We used a machine-learned model to estimate what the named method would give for every value below; these are not calculations or measurements. Some random noise has been added.

Note that the ML-estimated r²SCAN dopant segregation energy (best interface site relative to the semiconductor interior, negative if the interface is preferred) for a single indium atom replacing Si at the buried interface of HfSi-covered SiGe(001) (remark: an idealized interface) is -0.47 eV.
ML-estimated HSE06 | W on Zn's site next to interstitial H in zinc-blende ZnS (F-43m) | association energy for neutral defects (positive = bound) | 2.3 eV
ML-estimated r²SCAN predicts the segregation energy for the NbB/Si(001) interface with one molybdenum atom in an interstitial position (remark: an idealized interface) to be -3.2 eV.
Checked the ML-estimated r²SCAN solute segregation energy (energy with the dopant at its preferred interface site less that with it in the semiconductor) for the W (bcc)/SiGe(110) heterointerface hosting the tantalum interstitial (remark: an idealized interface) and got -2.89 eV.
This section concerns substitutional boron on the Si site at the boundary between Si(001) and a film of Ba (bcc) (remark: an idealized interface), whose interfacial dopant segregation energy in ML-estimated r²SCAN is -0.7 eV.
The binding energy (positive if they attract) (between neutral defects) that ML-estimated HSE06 assigns to a complex of a Sr-on-Si substitution and the Si vacancy in 3C-carborundum (F-43m, no. 216) is about 3.2 eV.
The ML-estimated HSE06 prediction for the binding energy Eb (energy released on pairing) for neutral pair from neutral constituents of a Sb–Sc defect pair (Sb_{N}–Scᵢ) in β-Si₃N₄ is -0.2 eV.
The predicted pairing energy (neutral pair from neutral constituents, > 0 is attractive) for As on Ge's site next to interstitial Al in zinc-blende SiGe (F-43m, an ordered alloy), using ML-estimated HSE06, is about 0.57 eV.
The ML-estimated r²SCAN data give the energy of segregation (dopant at the optimal interface site minus dopant in the semiconductor) for tellurium on a host lattice site at the plane of contact between Ti3Sb and Si(001) (remark: an idealized interface) as about -1.64 eV.
Question: For a complex of the vanadium-on-Mo substitution and the boron adatom at nearest-neighbour separation in ML MoSe2, what is the neutral binding energy (referenced to the two isolated neutral defects, positive if pairing is favoured) in ML-estimated HSE06? Answer: 1.8 eV.
ML-estimated r²SCAN interface segregation energy (lowest-energy interface site minus semiconductor bulk site) for a single tin atom replacing Ge at the plane of contact between Ru2P (relaxed from COD 9009203) and Ge(111) (remark: an idealized interface): -0.5 eV.
